| compound | space group | theory | shear modulus [GPa] |
|---|---|---|---|
| triclinic Ru3Ir2Li5S8O5 | P1, No. 1 | ML-r²SCAN | 46.8 |